Fm-3m SrTe(100) on Cmc21 HfGeTe4(010)
functional: ML-r²SCAN+rVV10 with HSE06 band edges
barrier height for holes going from SrTe to HfGeTe4: -0.19 eV

AgZn3GaS5 (#1)
functional: ML-r²SCAN+rVV10
κL (avg., isotopically pure, 300 K, r2SCAN-BTE): 4.5 W/m-K